compound, symmetry, method, reflectivity for light of wavelength 633 nm [%]
intermetallic Ni7Rh2Cu, "P-1, triclinic", ML-r²SCAN, 70.1
intermetallic MgCuAuRh, "F-43m, cubic", ML-r²SCAN, 60.3
intermetallic Ba3Ir2Ga4, "C2/m, monoclinic", ML-r²SCAN, 47.8
Y2PdIr4Sn3, P-4m2, ML-r²SCAN, 53.7
intermetallic Sc4TiRh5, "P4/mmm, tetragonal", ML-r²SCAN, 51.3
intermetallic Ti2Pd4Cu3, "C2/m, monoclinic", ML-r²SCAN, 56.2
intermetallic Ga6Ag5Au, "Cmmm, orthorhombic", ML-r²SCAN, 81.2
Zr36Au17C18S, P-6m2, ML-r²SCAN, 46.5